Estimated by a model fitted to DFT

The Ba-Mg pair (Ba_B–Mg_B) in hexagonal boron nitride was studied in ML-estimated hybrid DFT (HSE06) (remark: shallow levels aren't counted), where its (−/0) CTL above the VBM equals 2.65 eV. Within ML-hybrid DFT (HSE06), the Si-Te pair (Si_In–Te_O) in bixbyite indium oxide is found to have a binding energy E_b for n-type limit, E_F = E_c (isolated defects minus complex) of 0.92 eV. Within ML-predicted hybrid DFT (HSE06), the Pd-Sn pair (Pd_Si–Sn_Si) in silicon is found to have a binding energy E_b for E_F = E_v + E_g/2 (isolated defects minus complex) of 0.24 eV. Within ML-estimated hybrid DFT (HSE06), the Bi-W pair (Bi_C–W_Si) in 4H-silicon carbide (remark: shallow levels aren't counted) is found to have a (2+/3+) CTL above the VBM of 0.61 eV. Within estimated hybrid DFT (HSE06), Ag hopping between interstitial positions in alumina in #167 (corundum, neutral charge state) is found to have a migration barrier of 1.45 eV. Within surrogate hybrid DFT (HSE06), La on Ga's site next to Si on Ga's site in wurtzite GaN in P63mc is found to have a binding energy E_b for E_F = E_v + E_g/2 (isolated defects minus complex) of 0.21 eV. The Ge-N pair (Ge_Sn–Nᵢ) in rutile tin dioxide in #136 was studied in surrogate hybrid DFT (HSE06), where its binding energy E_b for Ge_Sn× + Nᵢ× → (Ge_Sn-Nᵢ)× (isolated defects minus complex) equals 0.33 eV. Within ML-predicted hybrid DFT (HSE06), the Re-K pair (Re_Hf–Kᵢ) in baddeleyite-type hafnium oxide (remark: shallow levels aren't counted) is found to have a (2−/−) CTL below the CBM of 0.3 eV. Within ML-predicted hybrid DFT (HSE06), the vacancy-Cu pair (V_Ge–Cuᵢ) in zinc-blende SiGe (modeled as an ordered alloy) is found to have a binding energy E_b for E_F = E_v + E_g/2 (isolated defects minus complex) of 1.91 eV. Within estimated hybrid DFT (HSE06), the Na-Y pair (Na_Al–Y_Al) in aluminum nitride is found to have a binding energy E_b for Na_Al× + Y_Al× → (Na_Al-Y_Al)× (isolated defects minus complex) of 0.21 eV. Within ML-predicted hybrid DFT (HSE06), the F-Fe pair (F_O–Feᵢ) in monoclinic zirconia is found to have a binding energy E_b for F_O× + Feᵢ′ → (F_O-Feᵢ)′ (isolated defects minus complex) of 0.6 eV. Within ML-hybrid DFT (HSE06), the Al-Co pair (Al_Ge–Coᵢ) in germanium is found to have a binding energy E_b for neutral defects (isolated defects minus complex) of 1.24 eV. C on Si's site next to Nb on Si's site in alpha-quartz SiO2 in P3221 was studied in estimated hybrid DFT (HSE06) (remark: shallow levels aren't counted), where its (2−/−) CTL above the VBM equals 7.66 eV. Within estimated hybrid DFT (HSE06), the C-Mn pair (C_O–Mn_Mg) in magnesium oxide is found to have a binding energy E_b for C_O× + Mn_Mg• → (C_O-Mn_Mg)• (isolated defects minus complex) of 1.8 eV. Within surrogate hybrid DFT (HSE06), the Ga-Ge pair (Ga_W–Ge_W) in 2H-tungsten diselenide is found to have a binding energy E_b for Ga_W′ + Ge_W× → (Ga_W-Ge_W)′ (isolated defects minus complex) of 0.1 eV. Within surrogate hybrid DFT (HSE06), Fe on Zn's site next to interstitial H in InGaZnO4 in P2/m (an ordered alloy) is found to have a binding energy E_b for neutral defects (isolated defects minus complex) of 0.18 eV. Within surrogate hybrid DFT (HSE06), Re on Hf's site next to Si on Hf's site in HfZrO4 in Pc (an ordered alloy) is found to have a binding energy E_b for neutral defects (isolated defects minus complex) of 0.11 eV. Within surrogate hybrid DFT (HSE06), In hopping between interstitial positions in molybdenum disulfide in #194 (bulk 2H, 3+ charge state) is found to have a migration barrier of 1.31 eV.